Machine-learning estimates, not calculations

Compound  Space group  System  Method  Result
HfZrO4  Pc  Ta at a site normally held by Hf directly beside W at a site normally held by Hf, an ordered alloy  ML-estimated HSE06  charge-conserving binding energy for Ta_Hf(+1) + W_Hf(+2) → Ta_Hf–W_Hf(+3) 0.02 eV
4H-SiC  -  B_Si-F_i complex  estimated HSE06  fixed-charge binding energy (q = -2) -0.52 eV